ML estimates (not first-principles results):

- Au$_{2}$PdAl$_{2}$ [P4/mbm]: ML-r²SCAN predicted electronic band gap 0.0 eV
- Eu2Mn4Sb5P2 [P-3m1]: ML-r²SCAN+rVV10 predicted electronic band gap 0.0 eV
- K2Ra2SrO4 [C2/m]: ML-r²SCAN predicted electronic band gap 1.8 eV
- CaAuF6 [P-1]: ML-r²SCAN predicted electronic band gap 1.0 eV
- Na3Bi(YS3)2 [P-4]: ML-r²SCAN predicted electronic band gap 2.7 eV
- Sr$_{2}$MgIn$_{2}$N$_{4}$ [P$\bar{6}$m2]: ML-r²SCAN predicted electronic band gap 0.5 eV
- Ca4Ta2Ge5 [C2]: ML-r²SCAN predicted electronic band gap 0.0 eV
- Li$_{2}$NiSnO$_{4}$ [P2/m]: ML-r²SCAN+U predicted electronic band gap 2.9 eV
- Cu3Ga2As2Se2O [Pmn21]: ML-r²SCAN predicted electronic band gap 0.0 eV
- Th6Si [I4/mcm]: ML-r²SCAN predicted electronic band gap 0.0 eV
- Th3IrH4O4 [Amm2]: ML-r²SCAN+rVV10 predicted electronic band gap 0.0 eV
- Ce$_{2}$CrH$_{2}$ [P$\bar{3}$m1]: ML-r²SCAN predicted electronic band gap 0.0 eV